Output of a DFT surrogate for real and hypothetical materials (not first-principles results):

Crystal, Symmetry, System, Functional, Median lifetime (heat carriers) [ps]
HgAl₄Sb₄Se, No. 160, 300 K, ML-r²SCAN+rVV10, 10.2
Ba₂HgSb₂, No. 36, 300 K, ML-r²SCAN+rVV10, 10.9
SrMgO₂, No. 152, 300 K, ML-r2SCAN, 7.0
AlSb (aluminium antimonide), -, 300 K, ML-r²SCAN+rVV10, 138